ML-r2SCAN gives SmMn<sub>4</sub>Pt<sub>4</sub> (space group R-3, #148) a bulk resistivity at room temperature of 56 μΩ cm.

ML-r2SCAN+rVV10 with HSE06 band edges gives the ZnS(110) [F-43m]/C(111) [Fd-3m] heterojunction a VBO (ZnS − C) of -0.61 eV.

ML-r2SCAN gives the (20-1) surface of C11H8O3 (space group C2/c) (from the bulk band edges) an E<sub>vac</sub> − E<sub>VBM</sub> of 5.55 eV.

ML-HSE06 + spin-orbit coupling gives the InGaP (In content 31.25%)/InGaP (In content 43.75%) heterojunction grown on AlP(001) (remark: this method failed a lab check) a VBO (In<sub>0.3125</sub>Ga<sub>0.6875</sub>P − In<sub>0.4375</sub>Ga<sub>0.5625</sub>P) of -0.03 eV.